Predictions of a model fitted to DFT for real and hypothetical materials

## Zn4Be3Si3O12S (space group P-43n)
ML-DFT-r2SCAN results
r2SCAN high-frequency relative permittivity: 3.02

## CaZr2TiO8 (space group C2/m), (021) facet, from the bulk band edges
ML-DFT-HSE06 results
ionization potential (IP): 7.37 eV

## bilayer LuOI
ML-r2SCAN+rVV10 results
remark: this method failed a lab check
separation energy per unit area: 0.265 J/m^2

## CsGdBeS3 (space group Cmcm), (151) facet
ML-r2SCAN+rVV10 results
ionization potential (IP): 4.95 eV

## Ca5ZrGa6PbO17 (space group Cm), (010) facet
ML-DFT-r2SCAN results
γ_surf: 1.23 J/m^2

## Sr2V2O7 (space group C2/m), H on O's site
ML-DFT-HSE06 results
remark: further charges may be stable
(0/+1) donor level above the valence band: 3.20 eV

## Cs2CdGeTe4 (space group Pca2_1)
ML-DFT-r2SCAN results
κ_L (avg., isotopically pure, 300 K, r2SCAN-BTE): 0.301 W/m·K

## Ir4AgS (space group C2/c)
ML-DFT-r2SCAN results
ΔH_f: 0.12 eV/atom

## InSb (110) (F-43m) on a SrTiO3 (100) (Pm-3m) substrate
ML-r2SCAN+rVV10 with HSE06 band edges results
valence band offset ΔE_v (positive if lower in SrTiO3): 2.79 eV

## Mg2Y/AlN (0001) metal-semiconductor junction
ML-DFT-r2SCAN results
interfacial energy γ: 1.14 J/m^2

## BaTi4O9 (space group P-6c2), migration of the Ba vacancy, ion charge: 2, path: the easiest
ML-HSE06 on a learned potential's paths results
E_m: 1.58 eV

## La2O3 (0001) (P-3m1) contacted by TaN (10-10) (P-62m)
ML-r2SCAN+rVV10 with HSE06 band edges results
remark: this method failed a lab check
barrier height Φ_Bn: 1.58 eV

## InSb/InP0.125As0.875 (substrate: InP(001))
ML-HSE06 with spin–orbit coupling results
remark: this method failed a lab check
conduction band offset ΔE_c (positive if lower in InSb): -0.50 eV

## Sc4SrRb4 (space group I4/mmm)
ML-DFT-r2SCAN results
ΔH_f: 0.20 eV/atom

## Ba2GaSiP (space group P2_1/m)
ML-r2SCAN, quasi-harmonic to first order results
average linear CTE at 300 K (r2SCAN): 13.2 ppm/°C

## Sn3Ge5O12 (space group R-3), neutral O monovacancy (V_O), O-rich chemical potentials
ML-DFT-r2SCAN results
defect formation energy: 3.68 eV

## AgI (110) (F-43m) contacted by Ru (0001) (P6_3/mmc)
ML-r2SCAN+rVV10 with HSE06 band edges results
remark: this method failed a lab check
barrier height Φ_Bn: 0.58 eV

## La4C2Se (space group R-3m)
ML-DFT-r2SCAN results
bulk modulus: 47.6 GPa

## Ba2Ga7Sn (space group P-4m2), migration of the Ba interstitial, path: the easiest
ML-r2SCAN on a learned potential's paths results
E_m: 0.54 eV

## film of a-Hf0.7Mg0.3Se1.7 on SiGe
ML-r2SCAN with hybrid band edges, after melting in r2SCAN results
remark: this method failed a lab check
conduction band offset ΔE_c (positive if lower in SiGe): 1.22 eV

## Sr3Cd2Bi4 (space group C2/m)
ML-DFT-r2SCAN results
bulk modulus: 33.0 GPa

## Ibam Ba2ZnAs2(110) on P42/mnm GeO2(110)
ML-r2SCAN+rVV10 results
remark: this method failed a lab check
work of separation per unit area: 0.97 J/m^2

## Mg2GaAg3Au10 (space group P2/m)
ML-DFT-r2SCAN results
ΔH_f: -0.21 eV/atom

## LiSbF4 (space group P2_1/c)
ML-r2SCAN+rVV10 results
hole effective mass: 3.05 m_0

## Se64Ga15Sb13Ge8 glass
ML-r2SCAN+D3 results
remark: a learned potential made the glass
per-atom formation energy: -0.33 eV/atom

## Li3BaOsN3 (space group C2/c)
ML-DFT-r2SCAN results
electron band mass: 2.8 m_0

## Ga (010) in contact with MoSi-terminated Mo3Si (001)
ML-r2SCAN+rVV10 results
remark: this method failed a lab check
interface separation energy: 2.90 J/m^2

## Hf3Si3Ag8W2O22 (space group Cc)
ML-r2SCANh results
ion-clamped dielectric constant: 4.14

## AgMg(110) on MgF2(101) (rutile structure)
ML-r2SCAN+rVV10 with HSE06 band edges results
barrier height Φ_Bn: 2.31 eV

## BaSnO3/KTaO3 (substrate: BaSnO3(001))
an ML model of a dielectric-dependent hybrid with spin–orbit coupling results
remark: this method failed a lab check
conduction band offset ΔE_c (positive if lower in BaSnO3): 0.81 eV

## KLuF4 (space group Pnma)
ML-DFT-r2SCAN results
ion-clamped dielectric constant: 2.23

## Zn3(OH)2F4 (space group Pnnm), migration of the F interstitial, ion charge: -1, path: the easiest
ML-r2SCAN on a learned potential's paths results
E_m: 0.17 eV